Surrogate-model predictions

We ran estimated HSE on a complex of a Ta atom occupying a Hf lattice site and a W atom occupying a Hf lattice site in m-HfO$_{2}$ (remark: shallow levels aren't counted) and found that its transition level ε(2+/3+) measured down from the CBM is 3.06 eV. When a complex of the Be interstitial and the O interstitial in diamond cubic Si (Fd-3m) is calculated with ML-estimated HSE (remark: shallow levels aren't counted), the transition level ε(0/2+) measured down from the CBM is 0.68 eV.